These calculated values have been blurred a little, so none is exact

Q: What does approximate HSE06 give for the yttrium–vacancy complex (Y_Hf–V_O) in baddeleyite-type hafnia?
A: The pairing energy for neutral pair from neutral constituents (energy cost of separating the pair) is 4.21 eV.

Task: estimate the approximate HSE06 result for the arsenic–oxygen complex (As_Si–Oᵢ) in 4H-silicon carbide.
Answer: pairing energy for (As_Si–Oᵢ) (q = +1) formed from As_Si (q = +1) + Oᵢ (q = 0) (energy cost of separating the pair) 0.21 eV